Rough figures, taken from calculations and perturbed at random.

Approximate r2SCAN meta-GGA ΔE_seg (Al0.25Ga0.75As bulk → interface) for substitutional N on the As site at the Al0.25Ga0.75As/GaAs(001) interface (1.56×10¹⁴ atoms/cm²): about 0.0 eV.
Applied to O(i) diffusion in gallium nitride (neutral charge state), approximate r2SCAN meta-GGA gives the migration barrier within the (0 0 1) plane as 1.9 eV.
Here the vacancy formation energy E_f for vacancy-mediated Sn diffusion on the Al sublattice in aluminum is given by approximate r2SCAN meta-GGA as 1.25 eV.
The approximate HSE06 hybrid DFT data give the migration barrier within the (0 0 1) plane for vacancy-mediated In diffusion on the Ga sublattice in gallium nitride (3- charge state) as about 2.45 eV.
We consider Al replacing Si in atomic plane 1 of the interface between amorphous Ti0.50Si0.50 and Si (site 5, coordinated to 1 Ti and 4 Si, wide sample 6), for which the approximate HSE06+SOC energy change on segregation from the bulk is -1.47 eV.
With the approximate HSE06 hybrid DFT functional, the energy of the highest-lying transition state in which the impurity atom moves for vacancy-mediated Ge diffusion on the Si sublattice in silicon carbide (F-43m, No. 216, 3C, 1- charge state, unpaired electrons: 3) (remark: If the spin changes on the way, to 1 unpaired electrons, the barrier in r2SCAN could be as low as 3.52 eV; If the spin changes on the way, to 1 unpaired electrons, the barrier in HSE06 could be as low as 3.47 eV) works out to 3.3 eV.
With the approximate r²SCAN+rVV10 functional, the ideal work of separation (W_sep) for Im-3m V(100) on P63mc InN(11-20) (remark: this method failed a lab check: work of separation) works out to about 5.3 J m⁻².
